scandium on zinc oxide (000-1) by ML-r2SCAN with HSE06 band edges (remark: this method failed a lab check) => electron barrier -0.1 eV
LaRh$_3$ on aluminum nitride (000-1) by ML-r2SCAN with HSE06 band edges (remark: this method failed a lab check) => electron barrier 3.1 eV
Hf$_2$Cu on aluminum phosphide (001) by ML-r2SCAN with HSE06 band edges (remark: this method failed a lab check) => electron barrier 0.4 eV
barium monogermanide on gallium nitride (000-1) by ML-r2SCAN with HSE06 band edges (remark: this method failed a lab check) => electron barrier 1.6 eV
Rh$_2$Si on AlGaN$_2$ (10-10) by ML-r2SCAN with HSE06 band edges (remark: this method failed a lab check) => electron barrier 2.0 eV
tantalum monoboride on silicon (111), with Al segregated at the interface by ML-r2SCAN with HSE06 band edges (remark: this method failed a lab check) => electron barrier 0.6 eV
Nb$_3$Rh on gallium nitride (10-10) by ML-r2SCAN with HSE06 band edges (remark: this method failed a lab check) => electron barrier 0.8 eV
TiB on α-Ga2O3(0001) by ML-r2SCAN with HSE06 band edges (remark: this method failed a lab check) => electron barrier -0.1 eV